Estimates from a network trained on simulations for possibly hypothetical materials:

## Fe(110) on top of scheelite-structured HfGeO4(001)
ML-r2SCAN+rVV10 with HSE06 band edges results
electron barrier height: 2.04 eV

## Pt(001) on top of rock salt-structured KBr(001)
ML-r2SCAN+rVV10 with HSE06 band edges results
electron barrier height: 2.69 eV

## Ga(010) on top of Al2O3(0001) (corundum type)
ML-r2SCAN+rVV10 with HSE06 band edges results
electron barrier height: 4.88 eV

## Zn(0001) on top of fluorite-structured SrF2(111)
ML-r2SCAN+rVV10 with HSE06 band edges results
electron barrier height: 3.39 eV